Estimates, from a fitted model

Columns: ML-estimated band gap energy [eV]; ML-estimated Hill shear modulus [GPa]; ML-estimated Debye characteristic temperature [K]; ML-estimated formation enthalpy [eV/atom]; ML-estimated melting point T_m [kelvin]
ZnIn2Se3.6Te0.4, 1.78 19.1 200 -0.69 1294
P-1 Fe2Ba2Se2O11, 2.35 30.7 340 -1.81 1251
Zn0.95Hg0.05Se, 2.28 27.6 260 -0.82 1635
NiY0.08Bi0.92O3, 1.19 58 360 -1.29 1349
TaAgS5, 1.49 17.3 210 -0.57 1005
ordered ZnTe0.75Se0.25, 2.16 25.0 240 -0.66 1548
In0.85Ni0.15TaO4, 4.36 79 440 -2.61 1946
SrCe2S4, 2.10 33.7 280 -2.46 2046
K8Ce2Br18O53, 3.23 10.8 220 -0.58 570
TlSbSe6, 1.34 10.5 150 -0.17 705
GaTeCl7, 3.31 5.6 150 -0.96 409
ErPt0.144Ni0.816Sb, 0.13 58 310 -0.99 1763
Y3AgGeTe7, 0.96 22.8 200 -1.06 1316
GaZnPO, 2.30 52 410 -1.20 1601
BaCdAs4O12, 3.92 33.9 360 -1.76 1255
Sr3DyRu2O9, 0.86 56 410 -2.53 1931
K3CoN6O6, 2.72 10.9 260 -0.68 576
MgEr1.6Tb0.4Se4, 2.37 22.2 220 -1.91 1735
CsY(TeO3)2, 3.64 19.0 230 -2.05 1223
CuSn(PTe3)2, 0.70 11.2 150 -0.08 732
Mn6PSe5Cl, 1.95 22.5 240 -0.77 1308
Y2W3S9, 0.99 34.9 280 -1.28 1656
Ca3Pr3(Cu3O7)2, 1.55 66 440 -2.24 1713
Li0.95Ag0.05SbS2, 1.51 15.2 240 -0.73 871